Formula & Symmetry & Method & Shear modulus [GPa] \\
\hline
Cs$_2$BTcC$_6$N$_6$ & #225 & ML-r²SCAN+rVV10 & 15.7 \\
Ga$_4$AgPdY$_2$ & #38 & ML-DFT-r2SCAN & 57 \\
SnZn$_2$K & #7 & ML-r²SCAN+rVV10 & 16.4 \\
Zn$_{30}$SiSe$_{32}$ & #215 & ML-r²SCAN+rVV10 & 28.5 \\
ThCu$_2$Ca$_2$Se$_5$ & #81 & ML-r²SCAN+rVV10 & 22.7 \\
Bi$_2$AgBa$_2$ & #12 & ML-r²SCAN+rVV10 & 20.2 \\
AgPN2 & I-42d & ML-r²SCAN+rVV10 & 90 \\
Nb$_5$Sc$_4$CuO$_{20}$ & #13 & ML-DFT-r2SCAN & 71 \\